ML estimates

| compound | symmetry | functional | hole effective mass [mₑ] |
|---|---|---|---|
| Si2SeS3 | Cm | ML-r²SCAN+rVV10 | 2.19 |
| LiZnCd8O2F16 | #2 | ML-r²SCAN | 13.5 |
| NaAs4CuO4(CO3)2 | #121 | ML-r²SCAN | 10.2 |
| C4H8N3O3P | #4 | ML-r²SCAN+rVV10 | 6.4 |